Output of a DFT surrogate for possibly hypothetical materials.

Compound  Space group  Functional  450 nm reflectance [%]
Sc2Ir6Si  Fm-3m  ML-r2SCAN meta-GGA  56.7
BaZnInP4Ru3  R-3m, no. 166  ML-r2SCAN meta-GGA  44.2
KPt3WO6  R3m, no. 160  ML-r2SCAN meta-GGA  24.9
Sc4Pd2AuZn  R-3m, no. 166  ML-r2SCAN meta-GGA  26.7
Ni7Pt2Ga2  Imm2  ML-r2SCAN meta-GGA  57.7
VCu5Al2  P4/mmm  ML-r2SCAN meta-GGA  53.1
Ba7Y3ZrBi21Ru4  P1, no. 1  ML-r2SCAN+rVV10  47.7
CaTbTl2  P4/mmm, no. 123  ML-r2SCAN meta-GGA  58.9